Machine-learning estimates, not calculations

[estimated r2SCAN+rVV10] P63/mmc cobalt(0001)/F-43m YNiBi(100) interface (remark: this method failed a lab check: work of separation): separation work = 2.3 J/m^2
[estimated r2SCAN+rVV10] Im-3m molybdenum(100)/Fm-3m potassium hydride (110) interface (remark: this method failed a lab check: work of separation): separation work = 1.1 J/m^2
[estimated r2SCAN+rVV10] R-3c iridium trifluoride (01-12)/Pm-3m potassium auride oxide (110) interface: separation work = 1.2 J/m^2
[estimated r2SCAN+rVV10] I4/mcm TiSb2(101) on Fd-3m YIr2(110): separation work = 3.2 J/m^2
[estimated r2SCAN+rVV10] P6222 tantalum digermanide (10-10)/I4/mmm lanthanum oxytelluride (102) interface (remark: this method failed a lab check: work of separation): separation work = 1.3 J/m^2
[estimated r2SCAN+rVV10] P4/mmm NbIr(110)/P6/mmm magnesium diboride (10-11) interface: separation work = 4.3 J/m^2
[estimated r2SCAN+rVV10] P63/mmc Ti2InN(0001)/Fm-3m indium monotelluride (100) interface: separation work = 2.8 J/m^2
[estimated r2SCAN+rVV10] F-43m SiGe(110)/P63/mmc thallium indium disulfide (10-12) interface: separation work = 1.3 J/m^2